Neural-network predictions for possibly hypothetical materials (not calculations)

At the ML-r2SCAN level, TiSi3Hg2Te4 [C2/m] shows an interband imaginary permittivity ε″ at 2 eV of 14.